Estimated by a model fitted to DFT

ML-r²SCAN+rVV10 predicts that a film of CoAl (110) on Sn-ended 211 MAX-structured Ti2SnC (0001) (remark: this method has passed no lab check, and failed one on pairs that react) has a work of separation W_sep of 2.68 J/m².
ML-r²SCAN+rVV10 predicts that the Ni2Ge (101) [Pnma]/Ir4Si5 (001) [P21/m] interface has a work of separation W_sep of 3.62 J/m².
ML-r²SCAN+rVV10 gives the Ir (100) [Fm-3m]/NdGaO3 (110) [Pnma] interface (remark: this method failed a lab check: work of separation) a work of separation W_sep of 1.83 J/m².
ML-r²SCAN+rVV10 predicts that the Y2BiO2 (001) [I4/mmm]/CaI2 (0001) [P-3m1] interface (remark: this method failed a lab check: work of separation) has a work of separation W_sep of 0.26 J/m².
ML-r²SCAN+rVV10 gives Fm-3m ScSb(100) on Fd-3m Si(110) (remark: this method failed a lab check: work of separation) a work of separation W_sep of 1.36 J/m².
ML-r²SCAN+rVV10 gives Sr(001) on Mo-ended Mo3Si(001) (A15 structure) (remark: this method has passed no lab check, and failed one on pairs that react) a work of separation W_sep of 1.75 J/m².
ML-r²SCAN+rVV10 gives the WSi2 (101) [I4/mmm]/Nb21S8 (100) [I4/m] interface a work of separation W_sep of 3.45 J/m².
ML-r²SCAN+rVV10 predicts that the SrZrO3 (101) [Pnma]/NdOBr (001) [P4/nmm] interface has a work of separation W_sep of 0.45 J/m².
ML-r²SCAN+rVV10 predicts that the PaAs2 (001) [P4/nmm]/ScGe2 (021) [Cmcm] interface has a work of separation W_sep of 1.4 J/m².
ML-r²SCAN+rVV10 gives the LaAsTe (100) [Pnma]/XeF2 (101) [I4/mmm] interface a work of separation W_sep of 2.23 J/m².
ML-r²SCAN+rVV10 gives the Ag (100) [Fm-3m]/MoS2 (0001) [R3m] interface (remark: this method failed a lab check: work of separation) a work of separation W_sep of 0.8 J/m².
ML-r²SCAN+rVV10 predicts that a film of Cd (0001) on Si-ended A15-structured V3Si (111) (remark: this method has passed no lab check, and failed one on pairs that react) has a work of separation W_sep of 1.79 J/m².